1. PbMg(CO3)2 (space group R-3): ML-r²SCAN+U highest zone-centre LO frequency 1570 cm-1